Estimated by a model fitted to DFT

[ML-r²SCAN+rVV10] AgAlS2 (101) (I-42d)/GaAs (100) (F-43m): work of separation (WoS) = 0.99 J/m²
[ML-r²SCAN+rVV10] P21/c Ca3WO6(001) on I-42d AgAlS2(101): work of separation (WoS) = 1.27 J/m²
[ML-r²SCAN+rVV10] LaMg (110) (Pm-3m)/Rh2P (110) (Fm-3m): work of separation (WoS) = 3.56 J/m²
[ML-r²SCAN+rVV10] YB2 (10-10) (P6/mmm)/TaS3 (10-1) (P21/m): work of separation (WoS) = 2.75 J/m²
[ML-r²SCAN+rVV10] Fm-3m KCl(100) on Pm-3m CsBr(110): work of separation (WoS) = 0.23 J/m²
[ML-r²SCAN+rVV10] Ni3B (010) (Pnma)/WB (001) (I41/amd): work of separation (WoS) = 5.5 J/m²
[ML-r²SCAN+rVV10] ThTe (110) (Pm-3m)/CuGaS2 (101) (I-42d) (remark: this method failed a lab check: work of separation): work of separation (WoS) = 1.52 J/m²
[ML-r²SCAN+rVV10] RbCl (100) (Fm-3m)/ThO2 (111) (Fm-3m): work of separation (WoS) = 0.36 J/m²
[ML-r²SCAN+rVV10] XeF4 (10-2) (P21/c)/LaFeO3 (100) (Pnma): work of separation (WoS) = 2.2 J/m²
[ML-r²SCAN+rVV10] Zn (0001) (P63/mmc)/LaCd (110) (Pm-3m): work of separation (WoS) = 1.86 J/m²
[ML-r²SCAN+rVV10] I-42d AgAlSe2(101) on I-42d MgGeP2(101): work of separation (WoS) = 0.96 J/m²
[ML-r²SCAN+rVV10] K2MgH4 (001) (I4/mmm)/LaSF (101) (P4/nmm): work of separation (WoS) = 0.38 J/m²